Machine-learning estimates for possibly hypothetical materials.

## amorphous Ga49Te10Se41
ML-r²SCAN+D3 results
remark: a learned potential made the glass
energy of formation: -0.54 eV/atom

## Cs₂Ba₃W₃Re₂O₂₀ in I4₁/a
ML-r2SCAN meta-GGA results
bulk modulus B: 32.2 GPa